# Approximate values from a learned model for materials that may not exist

Calculations on a Ba3SnO(100) [Pm-3m]/VB2(10-12) [P6/mmm] stack with ML-r2SCAN+rVV10 yield a contact potential of -1.57 eV.
With ML-r2SCAN+rVV10 and r2SCAN, we obtain for tetragonal BeIn2Te4 (No. 82) a largest shear d of 5.8 pC/N.